Approximate values from a learned model (not simulated directly):

ML-r2SCAN, from the Fermi surface predicts that Al₃Mn₃TiZr₆N₆ (space group No. 194) has an average unscreened plasma frequency of 1.99 eV. ML-r2SCAN predicts that Mg₄AgPd₂ (space group No. 12) has a free-carrier plasma frequency of 6.60 eV. ML-r2SCAN predicts that ζ-Cu₁₀Sb₃ has a free-carrier plasma frequency of 4.20 eV. ML-r2SCAN gives FeNi9Al2 (space group P-3m1) a free-carrier plasma frequency of 4.21 eV. ML-r2SCAN predicts that Cu₂AgIn (space group No. 59) has a free-carrier plasma frequency of 7.84 eV. ML-r2SCAN predicts that Al₂La₂Ca (space group No. 65) has a free-carrier plasma frequency of 2.71 eV. ML-r2SCAN predicts that Au₂Pt₇Y₃ (space group No. 166) has a free-carrier plasma frequency of 3.06 eV. ML-r2SCAN gives NiPbTa₄C₂ (space group No. 8) a free-carrier plasma frequency of 3.05 eV. ML-r2SCAN gives Y4PdSe2S (space group P2/m) a free-carrier plasma frequency of 2.90 eV. ML-r2SCAN predicts that AuPt₂RhMg₄ (space group No. 166) has a free-carrier plasma frequency of 6.08 eV. ML-r2SCAN predicts that ScZnBC (space group P4/nmm) has a free-carrier plasma frequency of 4.86 eV. ML-r2SCAN gives GaRuY (space group No. 57) a free-carrier plasma frequency of 2.58 eV. ML-r2SCAN predicts that VCo47Ga16 (space group Fmm2) has a free-carrier plasma frequency of 3.49 eV. ML-r2SCAN gives SnAl₂MgLa₆ (space group No. 148) a free-carrier plasma frequency of 1.88 eV. ML-r2SCAN gives Rh₃Cu₅Fe₆InTb₂ (space group No. 127) a free-carrier plasma frequency of 3.12 eV. ML-r2SCAN predicts that W₂VNb₆ (space group No. 12) has a free-carrier plasma frequency of 5.44 eV. ML-r2SCAN predicts that AuPd₄CoIn₃Sr₃ (space group No. 148) has a free-carrier plasma frequency of 2.92 eV. ML-r2SCAN predicts that InZrPdTi (space group No. 99) has a free-carrier plasma frequency of 3.61 eV. ML-r2SCAN gives AuCo₂Sb (space group No. 123) a free-carrier plasma frequency of 3.39 eV. ML-r2SCAN+rVV10 predicts that Sc6Sn2TeSe3 (space group Fmmm) has a free-carrier plasma frequency of 3.26 eV. ML-r2SCAN predicts that NiZnTi₆ (space group No. 164) has a free-carrier plasma frequency of 2.08 eV. ML-r2SCAN predicts that AuPd₈Se₂ (space group No. 8) has a free-carrier plasma frequency of 2.86 eV. ML-r2SCAN+rVV10 gives Mg₃Sr₂As₃ (space group No. 193) a free-carrier plasma frequency of 1.86 eV. ML-r2SCAN gives Y₄SnC₂Bi (space group No. 187) a free-carrier plasma frequency of 4.25 eV.